- amorphous Si0.68Ta0.2Al0.12O1.02N0.68: an ML model of a learned potential ρ_mass 3.93 g/cm³
- amorphous Ge35Sb11Se54: an ML model of a learned potential ρ_mass 4.73 g/cm³
- amorphous Ge22Si72As6 (at.%): an ML model of a learned potential ρ_mass 4.06 g/cm³
- amorphous Mg59Al25Se16 oxide: an ML model of a learned potential ρ_mass 3.20 g/cm³